crystal	space group	theory	work function [eV]
Au₂Ba₂Sn(201)	P4/mbm, No. 127	ML-DFT (r2SCAN)	2.70
FeGa₂La₆(10-10)	P-62m, No. 189	ML-DFT (r2SCAN)	2.66